{"formula": "K₂Ba(SO₄)₂", "sg": "C2/c", "xc": "ML-r²SCAN", "static dielectric constant": 8}
{"formula": "Co₅Rh₂", "sg": "C2/c", "xc": "ML-r²SCAN", "predicted band gap [eV]": 0.0}
{"formula": "Ru₃Cu gate electrode on amorphous Al₂O₃, interfacial oxygen 4.5 nm⁻²", "xc": "ML-r²SCAN", "remark": "a learned potential made the glass; this method failed a lab check", "effective work function [eV]": 5.4}
{"formula": "amorphous Nb₀.₇Sn₀.₃O₂.₃₅/GaN gate stack", "xc": "ML-r2SCAN with hybrid band edges", "remark": "a learned potential made the glass; this method failed a lab check", "electron barrier [eV]": 0.6}
{"formula": "PrLiBi2", "sg": "P4/nmm", "xc": "ML-r2SCAN+rVV10", "bulk modulus [GPa]": 49}
{"formula": "two-layer TiTeSe slab", "xc": "ML-r2SCAN+rVV10", "remark": "this method failed a lab check", "work of separation [J/m²]": 0.33}
{"formula": "Cr(110) coating on KCl(001)", "xc": "ML-r2SCAN+rVV10 with HSE06 band edges", "electron barrier [eV]": 1.8}
{"formula": "TlAsS(100) surface", "sg": "P-1", "case": "from the bulk band edges", "xc": "ML-r2SCAN+rVV10", "ionization potential [eV]": 4.4}
{"formula": "interface of Si₁₋ₓGeₓ (x = 0.875) with Si₁₋ₓGeₓ (x = 0.6875) grown on Si(001)", "xc": "ML-HSE06 + spin-orbit coupling", "remark": "this method failed a lab check", "electron barrier from the first layer into the second [eV]": -0.1}
{"formula": "amorphous Ga56Sn29S15 oxide", "xc": "ML-r2SCAN+rVV10", "remark": "a learned potential made the glass", "formation energy [eV/atom]": -1.9}
{"formula": "LiHfF₅", "sg": "C2/c", "xc": "ML-r²SCAN", "static dielectric constant": 7}
{"formula": "Y5Si2Sb", "sg": "I4/mcm", "xc": "ML-PBEsol", "bulk modulus [GPa]": 69}
{"formula": "Mg3MoO6", "sg": "R-3", "case": "(21-34) surface, from the bulk band edges", "xc": "ML-HSE06", "ionization potential [eV]": 7.6}
{"formula": "GdCd10FeNi2Ag6", "sg": "Cmmm", "xc": "ML-r²SCAN", "formation energy [eV/atom]": -0.1}
{"formula": "Ta₃Cu gate electrode on amorphous SiO₂", "xc": "ML-r²SCAN", "remark": "a learned potential made the glass; this method failed a lab check", "effective work function [eV]": 4.0}
{"formula": "amorphous Co73Zr8Ti13Ga6", "xc": "ML-r²SCAN", "remark": "a learned potential made the glass", "density [g/cm³]": 8.0}